Estimates, from a fitted model

For each compound: ML-estimated elastic stiffness c_11 [GPa]; ML-estimated θ_D [K]; ML-estimated highest phonon frequency [cm⁻¹]; ML-estimated average atomic volume [Å³]; ML-estimated linear thermal expansion coefficient [10⁻⁶ K⁻¹]
SrVO2 | 240, 520, 516, 12.7, 11.9
VGe2 | 260, 490, 288, 14.9, 13.1
Co0.6Fe0.4 | 240, 460, 291, 11.6, 8.9
Sm0.9Lu0.1 (R-3m) | 62, 160, 124, 33, 12.2
TlBaF3 | 64, 180, 338, 21, 22.3
Hf0.11Ta0.89 | 250, 240, 179, 18.6, 6.8
HGe2BiO6 | 130, 330, 1707, 12.6, 10.5
Ti0.25Zr0.75 | 140, 280, 188, 22, 7.0